# Properties predicted by machine learning for known or invented materials (not first-principles results)

Compound & Space group & System & Method & Remark & Result \\
\hline
BaNi$_{2}$P$_{2}$ (001) surface & I4/mmm & - & ML-r2SCAN & - & WF 1.37 eV \\
rock-salt MgO (100)/tetragonal Cs$_{2}$HgO$_{2}$ (110) stack, fit 3 & - & - & ML-r²SCAN+rVV10 with HSE06 band edges & - & valence band offset E$_{v}$(MgO) − E$_{v}$(Cs$_{2}$HgO$_{2}$) -0.02 eV \\
Be$_{4}$As$_{2}$Te (211) surface & Fd$\bar{3}$m & - & ML-r²SCAN+rVV10 & - & surface energy γ 0.65 J/m2 \\
KLiPuBr$_{6}$ & P$\bar{3}$1c & - & ML-HSE06 & - & estimated band gap 2.21 eV \\
As$_{6}$TeO$_{12}$ & Cmce & interchange of one Te atom and one As atom, charge: 0 & ML-r2SCAN & - & E$_{f}$ (close antisite pair) 1.04 eV \\
Ba2MnO3 & P-3m1 & - & ML-HSE06 & - & estimated band gap 2.97 eV \\
TmScBi2O6 & I212121 & - & ML-r2SCAN & - & high-frequency dielectric constant 5.26 \\
Li$_{2}$Cr$_{3}$CuTe$_{8}$ & Imm2 & - & ML-r2SCAN & - & modulus of rigidity 12.9 GPa \\
β-Al$_{0.5}$In$_{0.25}$Ga$_{1.25}$O$_{3}$/β-Ga$_{1.5}$Al$_{0.5}$O$_{3}$ heterojunction grown on β-Al$_{0.75}$In$_{0.25}$GaO$_{3}$(010) & - & - & an ML model of a dielectric-dependent hybrid+SOC & this method failed a lab check & valence band offset E$_{v}$(β-Al$_{0.5}$In$_{0.25}$Ga$_{1.25}$O$_{3}$) − E$_{v}$(β-Al$_{0.5}$Ga$_{1.5}$O$_{3}$) 0.03 eV \\
Cu (100)/1L-SnSe$_{2}$ contact & - & - & ML-r²SCAN+rVV10 with HSE06 band edges & this method failed a lab check & E$_{c}$ − E$_{F}$ at the interface 0.14 eV \\
Cu$_{3}$(PO$_{4}$)$_{2}$ (001) surface & P$\bar{1}$ & from the bulk band edges & ML-r2SCAN & - & IP 6.81 eV \\
amorphous Si9Sb8Te75S8 & - & - & ML-r²SCAN with HSE06's shift & a learned potential made the glass; this method failed a lab check & estimated E$_{g}$ (Tauc) 0.66 eV \\
Ba$_{2}$Ni$_{2}$MoS$_{8}$ & I4$_{1}$/a & - & ML-r2SCAN & - & static ε$_{r}$ 15.1 \\
Sr3Ca2O5 & P-1 & - & ML-HSE06 & - & estimated band gap 4.95 eV \\
NbMo on amorphous Al2O3 & - & - & ML-r2SCAN & a learned potential made the glass; this method failed a lab check & WF_eff 3.91 eV \\
amorphous Hf59Si41 oxynitride with 73% N & - & - & ML-r²SCAN+rVV10 & a learned potential made the glass & gravimetric density 7.54 g/cc \\
Zr$_{3}$Ni$_{4}$As$_{4}$ & I$\bar{4}$2m & - & ML-r2SCAN & - & isotopically pure average lattice thermal conductivity at 300 K (r2SCAN, BTE) 7.8 W/mK \\
BaB5O7F3 & Cmc21 & at 300 K & ML-r2SCAN & - & κ$_{L}$ (isotopically pure) 1.69 W/mK \\
ZrRu$_{4}$Al$_{3}$ & P4/mmm & - & ML-r2SCAN & - & estimated band gap 0.00 eV \\
rhombohedral Ba$_{2}$PCl (10$\bar{1}$4)/zinc-blende ZnTe (110) stack & - & - & ML-r²SCAN+rVV10 with HSE06 band edges & - & valence band offset E$_{v}$(Ba$_{2}$PCl) − E$_{v}$(ZnTe) -0.04 eV \\
cubic Ir (110)/tetragonal CrO$_{2}$ (100) junction & - & - & ML-r²SCAN+rVV10 & this method failed a lab check & work of separation (WoS) 2.47 J/m2 \\
Ir(111) on SnO2-ended BaSnO3(001) (cubic perovskite structure) & - & - & ML-r²SCAN+rVV10 with HSE06 band edges & - & E$_{c}$ − E$_{F}$ at the interface 0.39 eV \\
fcc Pd (111)/cubic Si (110) junction, fit 2 & - & - & ML-r²SCAN+rVV10 & this method failed a lab check & work of separation (WoS) 4.25 J/m2 \\
Ag$_{2}$FeF$_{5}$ & Pnma & at 300 K & ML-r²SCAN+U & - & κ$_{L}$ (isotopically pure) 0.85 W/mK \\
Mn$_{3}$(SeO$_{3}$)$_{4}$ & P2$_{1}$/c & - & ML-r²SCAN+U & without LO-TO splitting & ω$_{max}$(Γ) 853 cm⁻¹ \\
RuO(NO$_{3}$)$_{2}$ & P1 & at 300 K & ML-r²SCAN+U & - & κ$_{L}$ (isotopically pure) 2.14 W/mK \\
ZnTe$_{0.4375}$S$_{0.5625}$/Si$_{0.28125}$Ge$_{0.59375}$Sn$_{0.125}$ heterojunction grown on Si(001) & - & - & ML-HSE06+SOC & this method failed a lab check & conduction band offset E$_{c}$(Si$_{0.28125}$Ge$_{0.59375}$Sn$_{0.125}$) − E$_{c}$(ZnS$_{0.5625}$Te$_{0.4375}$) -0.31 eV \\
cubic RbBr (100)/orthorhombic Ta$_{3}$N$_{5}$ (110) junction & - & - & ML-r²SCAN+rVV10 & this method failed a lab check & work of separation (WoS) 0.40 J/m2 \\
amorphous SiO2/HfO2 with an oxide layer of 50% Al and 50% Gd & - & - & ML-r2SCAN & a learned potential made the glass; this method failed a lab check; the HfO2 is largely crystalline & Vth change -0.207 V \\
AgBi3P2Te2 & P-4m2 & (114) surface, from the bulk band edges & ML-HSE06 & - & IP 4.68 eV \\
Ge$_{0.03125}$Si$_{0.96875}$/Si heterojunction grown on Si(110) & - & - & ML-HSE06+SOC & this method failed a lab check & conduction band offset E$_{c}$(Si) − E$_{c}$(Si$_{0.96875}$Ge$_{0.03125}$) 0.00 eV \\
Fr$_{2}$KGdBr$_{6}$ & Fm$\bar{3}$m & - & ML-DD-r²SCANH with spin-orbit coupling & - & estimated band gap 7.19 eV \\